# Approximate values from a learned model for possibly hypothetical materials (not simulated directly)

ML-r2SCAN+rVV10 with HSE06 band edges run on P63/m Ti3Se4(10-10) on P-4m2 InGaSb2(100) [zincblende (110)], fit 2 (remark: this method failed a lab check) finished: electron barrier height = 0.07 eV
ML-r2SCAN+rVV10 with HSE06 band edges run on Fm-3m Pd(100) on P-3m1 MgCl2(0001) (remark: this method failed a lab check) finished: electron barrier height = 2.27 eV
ML-r2SCAN+rVV10 with HSE06 band edges run on MoP₂(010) [Cmc2₁] contact to CaMg₂Sb₂(0001) [P3̄m1] (remark: this method failed a lab check) finished: electron barrier height = 0.98 eV
ML-r2SCAN+rVV10 with HSE06 band edges run on Cu(100) [Fm3̄m] contact to MgO₂H₂(0001) [P3̄m1] (remark: this method failed a lab check) finished: electron barrier height = 4.73 eV
ML-r2SCAN+rVV10 with HSE06 band edges run on Al(111) [Fm3̄m] contact to SiSe₂(010) [Ibam] (remark: this method failed a lab check) finished: electron barrier height = 0.44 eV
ML-r2SCAN+rVV10 with HSE06 band edges run on Ca(110) [Fm3̄m] contact to AlSb(111)B [F4̄3m] (remark: this method failed a lab check) finished: electron barrier height = 0.69 eV
ML-r2SCAN+rVV10 with HSE06 band edges run on Pm-3m VRh3(111) on P63/mmc MoTe2(0001) (remark: this method failed a lab check) finished: electron barrier height = 0.38 eV
ML-r2SCAN+rVV10 with HSE06 band edges run on R-3m PdCoO2(0001) on Fm-3m Cs2ZrCl6(100) (remark: this method failed a lab check) finished: electron barrier height = 0.86 eV
ML-r2SCAN+rVV10 with HSE06 band edges run on Ti₃SiC₂(0001) [P6₃/mmc] contact to KO(010) [Cmce] (remark: this method failed a lab check) finished: electron barrier height = 1.93 eV
ML-r2SCAN+rVV10 with HSE06 band edges run on YSi₂(001) [I4₁/amd] contact to Ca₄As₂O(001) [I4/mmm] (remark: this method failed a lab check) finished: electron barrier height = 0.96 eV
ML-r2SCAN+rVV10 with HSE06 band edges run on HfRu(100) [Pm3̄m] contact to Te(101̄0) [P3₁21] (remark: this method failed a lab check) finished: electron barrier height = 0.35 eV
ML-r2SCAN+rVV10 with HSE06 band edges run on Fe₃Al₂Si₄(001) [Cmcm] contact to CaMgC₂O₆(213̄4) [R3̄] (remark: this method failed a lab check) finished: electron barrier height = 2.04 eV
ML-r2SCAN+rVV10 with HSE06 band edges run on TiC(100) [Fm3̄m] contact to SrH₂(001) [Pnma] (remark: this method failed a lab check) finished: electron barrier height = 1.74 eV
ML-r2SCAN+rVV10 with HSE06 band edges run on Au(110) [Fm3̄m] contact to KYS₂(101̄4) [R3̄m] (remark: this method failed a lab check) finished: electron barrier height = 1.08 eV
ML-r2SCAN+rVV10 with HSE06 band edges run on I4/mmm WSi2(001) on Pnma Sr2Ge(100) (remark: this method failed a lab check) finished: electron barrier height = 0.48 eV
ML-r2SCAN+rVV10 with HSE06 band edges run on RuAl(100) [Pm3̄m] contact to AlSb(100) [F4̄3m] (remark: this method failed a lab check) finished: electron barrier height = 1.00 eV
ML-r2SCAN+rVV10 with HSE06 band edges run on P63/mmc NbSe2(0001) on I4mm BaSrTi2O6(110) [perovskite (100)], fit 2 (remark: this method failed a lab check) finished: electron barrier height = 2.12 eV
ML-r2SCAN+rVV10 with HSE06 band edges run on Ni₂In₃(011̄1) [P3̄m1] contact to MgO(100) [Fm3̄m] (remark: this method failed a lab check) finished: electron barrier height = 3.28 eV
ML-r2SCAN+rVV10 with HSE06 band edges run on CuSe₂(101) [Pnnm] contact to Cu₂ZnSnSe₄(100) [I4̄] (remark: this method failed a lab check) finished: electron barrier height = 0.26 eV
ML-r2SCAN+rVV10 with HSE06 band edges run on Zr₂Si(001) [I4/mcm] contact to Al₂O₃(100) [C2/m] (remark: this method failed a lab check) finished: electron barrier height = 1.44 eV
ML-r2SCAN+rVV10 with HSE06 band edges run on ZrSi(010) [Cmcm] contact to ZnAl₂Se₄(100) [I4̄] (remark: this method failed a lab check) finished: electron barrier height = 1.48 eV
ML-r2SCAN+rVV10 with HSE06 band edges run on Cu(110) [Fm3̄m] contact to K₂S₃(010) [Cmc2₁], coincidence cell 3 (remark: this method failed a lab check) finished: electron barrier height = 0.61 eV
ML-r2SCAN+rVV10 with HSE06 band edges run on Fm-3m Yb(100) on Pna21 ZnGeN2(100) (remark: this method failed a lab check) finished: electron barrier height = 1.31 eV
ML-r2SCAN+rVV10 with HSE06 band edges run on Fm-3m LaMg3(110) on Pnnm Bi2O2S(110) (remark: this method failed a lab check) finished: electron barrier height = -0.59 eV